Properties predicted by machine learning

crystal & space group & method & remark & result \\
\hline
cubic MgTb2S4 & Fd-3m, no. 227 & ML-r²SCAN, without spin-orbit coupling, averaged at 300 K, over all directions & - & mean hole effective mass mh* 1.17 mₑ \\
rock salt-structured NaCl(001) covered by Na(110) & - & ML-r²SCAN+rVV10 & this method failed a lab check & W_sep 0.19 J/m2 \\
monoclinic Sn2NiSr2 & C2/m, no. 12 & ML-r2SCAN & - & incompressibility 44.0 GPa \\
Ru(0001) on Nb-ended Nb2AlC(0001) (211 MAX structure) & - & ML-r²SCAN+rVV10 & this method failed a lab check & W_sep 5.89 J/m2 \\